Estimates, from a fitted model

Each compound, then its ML-estimated volume per atom [Å^3]
TlC$_{4}$Ge$_{4}$H$_{2}$ = 16.34
Ag$_{4}$As$_{4}$Ho$_{5}$S$_{21}$Yb$_{2}$ = 21.8
Al$_{16}$Mg$_{5}$Pd$_{10}$ = 15.81
O$_{4}$RbV$_{2}$ (Fd-3m) = 13.17
Cl$_{2}$H$_{18}$O$_{6}$Sb$_{2}$Tc = 11.59
Y$_{0.4}$Tb$_{1.6}$Se$_{2}$O$_{7}$ (P4$_{2}$/ncm) = 14.35
Sr2Mg(AlO3)2 = 12.39
S$_{8}$SnWZn$_{6}$ = 20.8
BaBiBrO2 = 22.8
I$_{2}$Na$_{2}$PdS = 29.5
ILi$_{3}$N$_{2}$O$_{6}$ = 12.69
K6Ti2Se6O = 30.9
Bi$_{2}$Na$_{3}$Tb = 28.6
Nb2H2Pb2Br2O7 = 15.96
Rb2HgGeTe4 = 35.3
Al$_{2}$Na$_{2}$S$_{10}$TeYb$_{2}$ = 22.7
Br$_{4}$F$_{6}$FeO$_{6}$ = 15.88
HoMnO$_{10}$Y$_{5}$ = 14.10
Fe2NdSi2 = 16.00
InN$_{2}$Na$_{3}$ (Ibam) = 15.61
Rb2CuSeO4Cl2 = 21.3
Na$_{3}$O$_{12}$Rb$_{2}$Si$_{4}$V = 13.97
C7H6Cl2O2Se (P-1) = 12.58
CsAgO2 = 23.0
Br$_{4}$Mn$_{4}$P$_{2}$Se = 24.3
Bi$_{1.75}$Sc$_{0.25}$Te$_{3}$ = 33.1
Ba$_{2}$Sb$_{2}$Se$_{5}$ = 30.7
La$_{1.67}$Cd$_{0.33}$O$_{3}$ = 16.40
ErSb9Ni4Si6 = 20.8
CoH$_{8}$C$_{2}$S$_{2}$N$_{2}$O$_{4}$ (P2$_{1}$/c) = 11.21
Li6Ti2O7 = 9.47
CdKNdTe$_{3}$ = 35.1